cubic Mo₂RuTe₂Se₄ (I2₁3, #199) by ML-r2SCAN+rVV10 (remark: without LO-TO splitting) -> ω_max(Γ) 326 cm-1
orthorhombic SnCo₂LaN (Cmcm, #63) by ML-r²SCAN -> Drude plasma frequency 1.90 eV
Ga₂O₃–ZnO–SnO₂ glass (85.2 mol% Ga₂O₃, 9.3 mol% ZnO, 5.6 mol% SnO₂) by ML-r2SCAN+rVV10 (remark: a learned potential made the glass) -> mass density ρ_m 5.32 g cm⁻³
triclinic ZnAs₂Te₂O₁₀ (P1̄, #2) by ML-r²SCAN (remark: without LO-TO splitting) -> ω_max(Γ) 856 cm-1
β-(Al₀.₆₂₅Ga₀.₃₇₅)₂O₃/β-(Al₀.₃₇₅Ga₀.₆₂₅)₂O₃ heterostructure on a (001) β-AlIn₀.₂₅Ga₀.₇₅O₃ substrate by an ML model of a dielectric-dependent hybrid + spin-orbit coupling (remark: this method failed a lab check) -> valence band offset E_v(β-Al₁.₂₅Ga₀.₇₅O₃) − E_v(β-Al₀.₇₅Ga₁.₂₅O₃) -0.14 eV
Pb(111) on BeAl2O4(100) (olivine structure) by ML-r2SCAN+rVV10 with HSE06 band edges -> n-type Schottky barrier 4.86 eV
BiGaO₃/potassium tantalate heterostructure on a (001) PbSnO₃ substrate by an ML model of a dielectric-dependent hybrid + spin-orbit coupling (remark: this method failed a lab check) -> conduction band offset E_c(KTaO₃) − E_c(BiGaO₃) 0.04 eV
orthorhombic Pt₂Co₄GaMn (Cmmm, #65) by ML-r²SCAN -> G 81 GPa